Learned estimates of DFT results (not calculations)

1. Cu2Al2Te3Se in C2, #5: ML-r2SCAN+rVV10 vibrational contribution to the free energy at 50 K 30 meV atom⁻¹
2. Er3CuSiS7 in P63, #173: ML-r²SCAN vibrational contribution to the free energy at 50 K 41 meV atom⁻¹
3. YGdO4 in P21/c, #14: ML-r²SCAN vibrational contribution to the free energy at 50 K 60 meV atom⁻¹
4. Nb2VGe in Fm-3m, #225: ML-r²SCAN vibrational contribution to the free energy at 50 K 32 meV atom⁻¹
5. RbAs2F7 in P21/c, #14: ML-r2SCAN+rVV10 vibrational contribution to the free energy at 50 K 47 meV atom⁻¹
6. Sr2ZnSbN in Cmc21, #36: ML-r2SCAN+rVV10 vibrational contribution to the free energy at 50 K 32 meV atom⁻¹
7. Sr3Hf2Zn3O10 in Cmcm: ML-r²SCAN vibrational contribution to the free energy at 50 K 54 meV atom⁻¹
8. Ba2SnS4 in P21/m: ML-r2SCAN+rVV10 vibrational contribution to the free energy at 50 K 29 meV atom⁻¹
9. Lu6BiO12 in R-3, #148: ML-r²SCAN vibrational contribution to the free energy at 50 K 55 meV atom⁻¹
10. Y4SiTeS2 in P2/m: ML-r2SCAN+rVV10 vibrational contribution to the free energy at 50 K 32 meV atom⁻¹
11. Li2SnF6 in P21/c, #14: ML-r²SCAN vibrational contribution to the free energy at 50 K 56 meV atom⁻¹
12. Mg5Co5Mo2O16 in R-3m: ML-r2SCAN+U vibrational contribution to the free energy at 50 K 69 meV atom⁻¹
13. GaTaO4 in C2/m: ML-r²SCAN vibrational contribution to the free energy at 50 K 72 meV atom⁻¹
14. AlCrF6 in R-3: ML-r2SCAN+U vibrational contribution to the free energy at 50 K 67 meV atom⁻¹
15. YErO3 in Pnma, #62: ML-r²SCAN vibrational contribution to the free energy at 50 K 56 meV atom⁻¹
16. CaS2O7 in P-1: ML-r²SCAN vibrational contribution to the free energy at 50 K 95 meV atom⁻¹